Surrogate-model predictions

estimated r2SCAN+rVV10 gives R-3m Ba3V2O8(0001) on Pm-3m BaSnO3(100) a separation work of 0.84 J m⁻².

estimated r2SCAN+rVV10 predicts that Pm-3m Sc3InN(100) on P42/mnm CoGa3(100) has a separation work of 2.66 J m⁻².